Output of a DFT surrogate for materials that may not exist

At the ML-RPBE level, the (0001) surface of Nb2FePd (P63/mcm) shows an E_ads(O) from RPBE of -1.8 eV.
According to an ML model of the study of adsorption in HSE06+D4 (starting from r2SCAN's structures), the (001) surface plane of aluminum molybdenum chromium carbide Al5MoCrC5 (I4mm) has a N adsorption energy (HSE06+D4) of -1.0 eV.